# Learned estimates of DFT results for materials that may not exist

Q: What does ML-r²SCAN give for V2AlC on InAlAs2(001)?
A: The interface energy is 0.93 J/m².

Q: What does ML-r²SCAN give for Mn5Ga6 (C2/m)?
A: The plasma frequency is 2.66 eV.

Q: What does ML-r²SCAN give for orthorhombic Ir$_{2}$Sc$_{7}$S$_{2}$ (Imm2, no. 44)?
A: The energy of formation is -1.23 eV per atom.

Task: estimate the ML-r²SCAN+rVV10 result for the $\mathrm{V_{Te}}^{0}$ defect in orthorhombic Ag$_{3}$Pr$_{2}$KTe$_{5}$ (Cmcm, no. 63) (Te-rich).
Answer: defect formation energy 2.34 eV

Task: estimate the ML-RPBE result for the monoclinic Au$_{2}$TbLa$_{2}$As$_{4}$(110) surface (C2/m, no. 12).
Answer: adsorption energy of C by RPBE 3.45 eV

Task: estimate the ML-HSE06 result for monoclinic AgSbSO$_{2}$F$_{6}$ (P2$_{1}$/c, no. 14).
Answer: electronic permittivity 2.26

Task: estimate the ML model of a learned potential result for amorphous SiSbTeSe (atomic ratio Si:Sb:Te:Se = 16:8:62:14).
Answer: density 4.86 g/cm³

Task: estimate the ML-r²SCAN result for NiBi on an a-SiO$_{2}$ substrate (remark: a learned potential made the glass; this method failed a lab check).
Answer: effective work function 4.10 eV

Q: What does ML-HSE06 + spin-orbit coupling give for the GaAs/InAs heterojunction, coherently strained to (001)-oriented InP (remark: this method failed a lab check)?
A: The electron barrier from the first layer into the second is -0.39 eV.

Q: What does ML-r²SCAN give for orthorhombic TiCa$_{2}$O$_{4}$ (Fddd, no. 70)?
A: The electronic permittivity is 3.36.

Task: estimate the ML-r²SCAN result for crystalline Zr$_{3}$Ta on an a-ZrO$_{2}$ substrate (remark: a learned potential made the glass).
Answer: unrelaxed work of separation 4.32 J/m²

Q: What does ML-r²SCAN+rVV10 give for a hexagonal CdS (10-10)/trigonal ZrO$_{2}$ (0001) stack (remark: this method failed a lab check)?
A: The work of separation is 0.39 J/m².

Q: What does ML-r²SCAN give for cubic Pu$_{3}$SrCs$_{4}$O$_{12}$ (Im-3m, no. 229)?
A: The hole mass is 2.71 m_e.

Q: What does ML-r²SCAN+rVV10 give for amorphous Al–B–Ti–O–N (18.2 at.% Al, 13.4 at.% B, 11.7 at.% Ti, 28.3 at.% O and 28.3 at.% N) (remark: a learned potential made the glass)?
A: The Young's modulus is 147 GPa.

Q: What does ML-r²SCAN with HSE06 band edges give for the $\mathrm{Zn_{Ge}}$ defect in Ge-III (in the growth that favours it most) (remark: further charges may be stable)?
A: The formation energy with Fermi level in mid gap is 0.81 eV.

Q: What does ML-r²SCAN+rVV10 with HSE06 band edges give for a film of Au (111) on ThO$_{2}$ (110)?
A: The electron barrier is 4.31 eV.

Task: estimate the ML-HSE06 result for monoclinic Ti$_{11}$ZrLa$_{24}$O$_{60}$ (Pm, no. 6).
Answer: electronic permittivity 4.10

Task: estimate the ML-r²SCAN result for the monoclinic UCd$_{3}$O$_{6}$(011) surface (P2$_{1}$/c, no. 14).
Answer: ionization potential 6.04 eV

Q: What does ML-HSE06 give for orthorhombic Sn$_{2}$BeO$_{3}$ (Pnma, no. 62)?
A: The shear modulus is 30.3 GPa.

Q: What does ML-r²SCAN+rVV10 with HSE06 band edges give for a film of Ir (111) on PbWO$_{4}$ (001)?
A: The electron barrier is 1.95 eV.

Q: What does ML-r²SCAN give for tetragonal Al$_{3}$Ga$_{4}$TiCa$_{2}$ (P-4m2, no. 115)?
A: The predicted band gap is 0.00 eV.

Q: What does ML-r²SCAN give for the cubic Ti$_{4}$InS$_{8}$(311) surface (F-43m, no. 216)?
A: The surface energy is 0.47 J/m².

Q: What does ML-r²SCAN give for RuAl deposited on AlN (0001)?
A: The interface energy is 2.54 J/m².

Q: What does ML-r²SCAN give for monoclinic CdAl$_{3}$Mg$_{3}$O$_{8}$ (Cm, no. 8) (at 300 K)?
A: The isotopically pure lattice thermal conductivity is 10.5 W/(m K).

Task: estimate the ML-r²SCAN+U result for cubic IrNiCa$_{2}$O$_{6}$ (Fm-3m, no. 225).
Answer: mean electron mass 2.46 electron masses

Q: What does ML-r²SCAN+rVV10 give for Se4H10BaBr8O6 (Cm)?
A: The hole mass is 2.74 m_e.

Task: estimate the ML-r²SCAN result for amorphous CoTiB (atomic ratio Co:Ti:B = 82:10:8) (remark: a learned potential made the glass).
Answer: density 8.19 g/cm³

Task: estimate the ML-RPBE result for the RbAsS3 (105) surface (Immm).
Answer: adsorption energy of H by RPBE 0.48 eV

Q: What does ML-r²SCAN give for RuGa on Si(110), with segregated O?
A: The interface energy is -1.17 J/m².

Q: What does ML-rev-vdW-DF2 give for triclinic Rh$_{5}$TlS$_{8}$ (P-1, no. 2)?
A: The energy of formation is -0.54 eV per atom.

Q: What does an ML model of a dielectric-dependent hybrid + spin-orbit coupling give for the CaGe$_{0.5}$Ti$_{0.5}$O$_{3}$/KNbO$_{3}$ heterojunction, coherently strained to (001)-oriented Ba$_{0.5}$Pb$_{0.5}$TiO$_{3}$ (remark: this method failed a lab check)?
A: The hole barrier from the first layer into the second is -0.15 eV.

Q: What does ML-r²SCAN give for hexagonal BiAu$_{4}$In (P6/mmm, no. 191)?
A: The predicted band gap is 0.00 eV.